Task: estimate the ML-r2SCAN with HSE06's shift result for amorphous Si52Al34B14 oxynitride with 35% N (remark: a learned potential made the glass; this method failed a lab check).
Answer: predicted band gap energy by the Tauc method 5.40 eV

Task: estimate the ML-r2SCAN result for Ni₂O₄Zr (P4/mmm, no. 123).
Answer: ε∞ (r2SCAN) 5.42